# Surrogate-model predictions (not calculations)

When EuNi7O12 in Pma2 is calculated with ML-r2SCAN+U, the reflectance at the local minimum of the reflection spectrum is 23.3 %.

We ran ML-r²SCAN on VCu2Zn in Fm-3m and found that its reflectance at the local minimum of the reflection spectrum is 39.2 %.

We ran ML-r²SCAN on YMn4P in P6/mmm and found that its reflectance at the local minimum of the reflection spectrum is 43.5 %.

When CaYAuIn intermetallic in P4mm, No. 99 is calculated with ML-r²SCAN, the reflectance at the local minimum of the reflection spectrum is 46.7 %.

When Zr₃ScRh₈ intermetallic in R3m, No. 160 is calculated with ML-r²SCAN, the reflectance at the local minimum of the reflection spectrum is 60.9 %.

We ran ML-r²SCAN on SrNiIn in P-62m and found that its reflectance at the local minimum of the reflection spectrum is 49.1 %.

We ran ML-r²SCAN on BaCuAgSnSb in Cmcm and found that its reflectance at the local minimum of the reflection spectrum is 39.4 %.

We ran ML-r²SCAN on Sc₄Pt₂Cu intermetallic in R-3m, No. 166 and found that its reflectance at the local minimum of the reflection spectrum is 26.6 %.

When the molybdenum iridium germanide Mo₆IrGe in Pm-3, No. 200 is calculated with ML-r²SCAN, the reflectance at the local minimum of the reflection spectrum is 60.4 %.

When LaYMg2Ni18Au2 in P-3m1 is calculated with ML-r²SCAN, the reflectance at the local minimum of the reflection spectrum is 54.6 %.

When LaCoSi3 in P63/mmc is calculated with ML-r²SCAN, the reflectance at the local minimum of the reflection spectrum is 46.9 %.

When TmLu₃Al₈ intermetallic in R3m, No. 160 is calculated with ML-r²SCAN, the reflectance at the local minimum of the reflection spectrum is 56.3 %.

We ran ML-r²SCAN on Y8PSe3S4 in R-3m and found that its reflectance at the local minimum of the reflection spectrum is 9.5 %.

When NdNiP in P63/mmc is calculated with ML-r²SCAN, the reflectance at the local minimum of the reflection spectrum is 28.9 %.

When Ho₅In₃ intermetallic in P6₃/mcm, No. 193 is calculated with ML-r²SCAN, the reflectance at the local minimum of the reflection spectrum is 44.4 %.

When Zr₄IrBi₂ intermetallic in I4/mcm, No. 140 is calculated with ML-r²SCAN, the reflectance at the local minimum of the reflection spectrum is 42.8 %.